Machine-learning estimates, not calculations

Pd3Te2(110)/InS(010) stack
functional: estimated r²SCAN+rVV10
remark: this method failed a lab check: work of separation
ideal work of separation (W_sep): 0.9 J/m²

TaS2(0001)/InAs(110) stack
functional: estimated r²SCAN+rVV10
remark: this method failed a lab check: work of separation
ideal work of separation (W_sep): 0.36 J/m²

TaN(10-10) [P-6m2]/CuNbO3(110) stack
functional: estimated r²SCAN+rVV10
remark: this method failed a lab check: work of separation
ideal work of separation (W_sep): 1.54 J/m²

WB2(0001)/PtSi(011) stack
functional: estimated r²SCAN+rVV10
ideal work of separation (W_sep): 4.01 J/m²

RuB2(100)/ScB2(10-11) stack
functional: estimated r²SCAN+rVV10
ideal work of separation (W_sep): 3.54 J/m²

V8N(110)/YSb(100) stack
functional: estimated r²SCAN+rVV10
ideal work of separation (W_sep): 2.62 J/m²

CrN(100)/BaZrO3(100) stack
functional: estimated r²SCAN+rVV10
ideal work of separation (W_sep): 2.61 J/m²

LiI(100)/CaF2(110) stack
functional: estimated r²SCAN+rVV10
ideal work of separation (W_sep): 0.62 J/m²

GaAs(100)/ferroelectric orthorhombic ZrO2(100) stack
functional: estimated r²SCAN+rVV10
ideal work of separation (W_sep): 0.63 J/m²

P6/mmm ScB2(11-20) on P42/mnm MgH2(101)
functional: estimated r²SCAN+rVV10
remark: this method failed a lab check: work of separation
ideal work of separation (W_sep): 1.95 J/m²

LuIr2(100)/Ca(100) stack
functional: estimated r²SCAN+rVV10
ideal work of separation (W_sep): 2.78 J/m²

MgTiO3(0001)/Rh(001) interface
functional: estimated r²SCAN+rVV10
remark: this method failed a lab check: a work of adhesion's change between two substrates
separation work: 1.27 J/m²

YPt3(111)/Al(111) stack
functional: estimated r²SCAN+rVV10
ideal work of separation (W_sep): 3.53 J/m²

Fm-3m Ag(111) on Fd-3m Pd13Te3(111)
functional: estimated r²SCAN+rVV10
ideal work of separation (W_sep): 2.4 J/m²

Pt2Ge(10-10)/Ca3SnO(100) stack
functional: estimated r²SCAN+rVV10
remark: this method failed a lab check: work of separation
ideal work of separation (W_sep): 1.75 J/m²

Pd(100)/Co3O4(100) stack
functional: estimated r²SCAN+rVV10
remark: this method failed a lab check: work of separation
ideal work of separation (W_sep): 2.47 J/m²